Estimates, from a fitted model

# ML-estimated thermal conductivity λ [W/mK]; ML-estimated Debye temperature θ_D [K]; ML-estimated bulk modulus [GPa]; ML-estimated atomic volume Ω [Å^3]
CsK2BO3: 0.95 241 36.9 18.43
Fe2.28Mn0.72Sn0.75Sb0.25: 5.5 330 102 14.16
AlVLa2: 2.01 193 48.5 26.1
W0.9Mo0.1C1.007: 89 666 392 10.39
Tl2Co3I2Br6: 0.64 114 14.0 30.9
Na8SnO6 (R-3): 4.13 463 61 13.46
Ca4.85Eu0.15P3O12F (P63/m): 2.13 547 98 12.55
Rb2NiPt2: 16.0 135 32.7 29.1